# Learned estimates of DFT results (not simulated directly)

ML-r2SCAN gives O7TeY3 in No. 12 a predicted bandgap energy of 0.0 eV.